Estimates for ideal, clean interfaces

crystal, theory, remark, interfacial work of separation [J m⁻²]
Sr₂Ta₂O₇ (010) covered by trigonal Si₃N₄ (10-10), ML-predicted r²SCAN+rVV10, -, 1.86
Ba(110) on Ta-ended Ta2B(001) (CuAl2 structure), ML-predicted r²SCAN+rVV10, "this method has passed no lab check, and failed one on pairs that react", 1.91
Ti₂O (10-10) covered by HfN (100), ML-predicted r²SCAN+rVV10, -, 2.97
TaB (001) covered by Zr₂Ni (101), ML-predicted r²SCAN+rVV10, -, 4.77
Ta₃AlC₂ (0001) covered by HfRu (110), ML-predicted r²SCAN+rVV10, -, 4.7
MgWO₄ (010) covered by PtO₂ (010), ML-predicted r²SCAN+rVV10, -, 0.71
CuGaSe₂ (110) covered by NiSi₂ (110), ML-predicted r²SCAN+rVV10, this method failed a lab check: work of separation, 1.24
interface between Ir (111) and BaF₂ (111), ML-predicted r²SCAN+rVV10, this method failed a lab check: a work of adhesion's change between two substrates, 0.59
NdCd (110) covered by NbRu (101), ML-predicted r²SCAN+rVV10, -, 2.98
P21/m Ir4Si5(100) on I4/mcm CoSn2(100), ML-predicted r²SCAN+rVV10, -, 2.09
Pm-3n Nb3Ge(100) on Pm-3m LaPb3(111), ML-predicted r²SCAN+rVV10, -, 2.21
TiRu (110) covered by NiSb (0001), ML-predicted r²SCAN+rVV10, -, 3.98